Surrogate-model predictions

crystal & method & remark & interfacial work of separation [J/m²] \\
\hline
Ru(10-11) covered by Ta(110) & surrogate r²SCAN+rVV10 & - & 6.11 \\
ScB2(11-20) covered by CuSe2(010) & surrogate r²SCAN+rVV10 & - & 2.69 \\
Mo(110) deposited on scheelite-structured PbWO4(001) & surrogate r²SCAN+rVV10 & this method failed a lab check: a work of adhesion's change between two substrates & 1.43 \\
I4/mmm Pt2Si(101) on Fm-3m RbI(100) & surrogate r²SCAN+rVV10 & this method failed a lab check: work of separation & 0.57 \\